Ti₂₉N₃₅ (titanium nitride) [I4/m, no. 87], (100) surface
functional: ML-r2SCAN
E_vac − EF: 3.94 eV

(NH4)2Cd3(HPO4)4·8H2O [P-1]
functional: ML-r2SCAN+rVV10
effective mass of holes: 17.0 m_0